{"formula": "orthorhombic TlZn2AsS4", "sg": "Ama2", "case": "temperature: 300", "xc": "ML-r²SCAN", "average LTC at 300 K excluding isotope scattering, from r2SCAN Boltzmann transport calculations [W m⁻¹ K⁻¹]": 0.66}
{"formula": "SrCaSn2O6", "sg": "R-3", "case": "at 300 K", "xc": "ML-r²SCAN", "monoisotopic lattice thermal conductivity [W m⁻¹ K⁻¹]": 7.7}
{"formula": "rhombohedral BiSnP2Se6", "sg": "R-3", "case": "at a temperature of 300 K", "xc": "ML-r2SCAN+rVV10", "monoisotopic lattice thermal conductivity [W m⁻¹ K⁻¹]": 0.71}
{"formula": "orthorhombic BaZnSnSe4", "sg": "Fdd2", "case": "temperature: 300", "xc": "ML-r²SCAN", "average LTC at 300 K excluding isotope scattering, from r2SCAN Boltzmann transport calculations [W m⁻¹ K⁻¹]": 0.98}
{"formula": "triclinic CaMn2CuNi3O8", "sg": "P-1", "case": "at a temperature of 300 K", "xc": "ML-r2SCAN+U", "monoisotopic lattice thermal conductivity [W m⁻¹ K⁻¹]": 7.2}
{"formula": "LiAsP2Se6", "sg": "C2/c", "case": "at 300 K", "xc": "ML-r2SCAN+rVV10", "monoisotopic lattice thermal conductivity [W m⁻¹ K⁻¹]": 0.82}
{"formula": "rhombohedral ordered Cr2In0.5Ga0.5Te5S3", "sg": "R3", "case": "at a temperature of 300 K", "xc": "ML-r2SCAN+rVV10", "monoisotopic lattice thermal conductivity [W m⁻¹ K⁻¹]": 2.19}
{"formula": "monoclinic aluminum antimonate", "sg": "P2/c", "case": "temperature: 300", "xc": "ML-r²SCAN", "average LTC at 300 K excluding isotope scattering, from r2SCAN Boltzmann transport calculations [W m⁻¹ K⁻¹]": 24.3}
{"formula": "triclinic Mg16Nb31SbO96", "sg": "P1", "case": "temperature: 300", "xc": "ML-r2SCAN+rVV10", "average LTC at 300 K excluding isotope scattering, from r2SCAN Boltzmann transport calculations [W m⁻¹ K⁻¹]": 4.8}
{"formula": "tetragonal Cd2GeS4", "sg": "P4322", "xc": "ML-r²SCAN", "average LTC at 300 K excluding isotope scattering, from r2SCAN Boltzmann transport calculations [W m⁻¹ K⁻¹]": 2.84}
{"formula": "TiIn5RhSe4S7", "sg": "Ima2", "case": "temperature: 300", "xc": "ML-r2SCAN+rVV10", "average LTC at 300 K excluding isotope scattering, from r2SCAN Boltzmann transport calculations [W m⁻¹ K⁻¹]": 1.93}
{"formula": "triclinic Na4Bi8Sb3AsO24", "sg": "P-1", "case": "temperature: 300", "xc": "ML-r²SCAN", "average LTC at 300 K excluding isotope scattering, from r2SCAN Boltzmann transport calculations [W m⁻¹ K⁻¹]": 1.17}